Estimates, from a fitted model

Columns: ML-estimated Debye temperature θ_D [kelvin]; ML-estimated coefficient of linear thermal expansion [10⁻⁶/K]
GaPTa: 380, 8.7
GdNi2Sn: 260, 14.1
Be3As2: 500, 11.1
Hg2Os2Se7: 170, 11.8
Ce2Ga10Cu: 290, 15.6
BaB2Pt2: 280, 8.5
Y24Ge136 (space group Fd-3m): 330, 12.7
Ce4IrMg: 160, 13.5
NiGeTe (space group P213): 310, 12.9
MnS4Pt2: 260, 9.5
SrN4: 310, 24.2
CrSeBr: 210, 18.2
Ce2Cd5Ir3: 180, 11.7
BaNiAsI: 180, 19.9
BaSSb: 200, 13.9
LuAuP2: 240, 11.5